* BO4Sb (space group Cmcm): ML-r²SCAN+SOC SOC-induced valence-band spin splitting 0.00 meV
* C34H28CaN2O8P2 (space group C2): ML-r²SCAN+SOC SOC-induced valence-band spin splitting 0.00 meV
* AlAuLi2S2 (space group Ibam): ML-r²SCAN+SOC SOC-induced valence-band spin splitting 0.00 meV
* C10H11N3O2S (space group Cc): ML-r²SCAN+SOC SOC-induced valence-band spin splitting 0.02 meV
* F5H3S9Se2 (space group P-1): ML-r²SCAN+SOC SOC-induced valence-band spin splitting 0.00 meV
* Ba3Cs2I8 (space group Pm): ML-r²SCAN+SOC SOC-induced valence-band spin splitting 0.13 meV
* F6IrSc (space group C2): ML-r²SCAN+SOC SOC-induced valence-band spin splitting 19.32 meV
* Bi4O15W3 (space group Ima2): ML-r²SCAN+SOC SOC-induced valence-band spin splitting 1.43 meV
* Li2O8Rb2STe (space group P31c): ML-r²SCAN+SOC SOC-induced valence-band spin splitting 0.03 meV
* AlSbTeZn (space group R3m): ML-r²SCAN+SOC SOC-induced valence-band spin splitting 0.02 meV
* BrClZn (space group Cmc2_1): ML-r²SCAN+SOC SOC-induced valence-band spin splitting 0.25 meV
* C11H15Cl5O2 (space group C2/m): ML-r²SCAN+SOC SOC-induced valence-band spin splitting 0.00 meV
* IO12Pb5Sb3 (space group P6_3/m): ML-r²SCAN+SOC SOC-induced valence-band spin splitting 0.00 meV
* H26C35N6O (space group Cc): ML-r²SCAN+SOC SOC-induced valence-band spin splitting 0.01 meV
* AlC4N4Na (space group P2_13): ML-r²SCAN+SOC SOC-induced valence-band spin splitting 1.04 meV
* H2KN9Ta2 (space group P2_1/c): ML-r²SCAN+SOC SOC-induced valence-band spin splitting 0.00 meV